Values estimated by a neural network:

We ran ML-r2SCAN+U on CaCoSnO4 (space group Imma, #74) (300 K) and found that its κ_lat without phonon-isotope scattering is 8.5 W/m-K. We ran ML-r²SCAN on amorphous SiO2/HfO2 with an oxide layer of 75% Tb and 25% Y (remark: a learned potential made the glass; this method failed a lab check; the HfO2 is largely crystalline) and found that its threshold voltage shift is -0.409 V. We ran ML-r2SCAN+rVV10 on melt-quenched amorphous Ge28Nb64Se8 (remark: a learned potential made the glass) and found that its density ρ is 7.65 g/cm³. When HfTa on an amorphous HfO2 substrate, with 2 interfacial O atoms per nm² is calculated with ML-r²SCAN (remark: a learned potential made the glass), the rigid work of separation is 3.69 J/m². We ran ML-HSE06 on F on O's site in Sr2In2O5 (space group C2/m) (remark: further charges may be stable) and found that its transition level ε(+/0) measured from the VBM is 3.03 eV. We ran ML-HSE06 on Ti3TaSbO11 (space group P21/m) and found that its estimated energy band gap is 3.65 eV. We ran ML-r2SCAN+rVV10 on CuPd(110) deposited on molybdenum disilicide-structured WSi2(101) (remark: this method failed a lab check) and found that its interfacial cleavage energy is 3.79 J/m². When TiAl(101) deposited on La-terminated X1 oxyorthosilicate-structured La2SiO5(010) is calculated with ML-r2SCAN+rVV10 with HSE06 band edges, the electron injection barrier is 1.69 eV.